Estimated by a model fitted to DFT

rhombohedral PtTe (0001) on cubic Laves phase MgCu₂ (100) by estimated r²SCAN+rVV10 -> work of separation 1.3 J/m²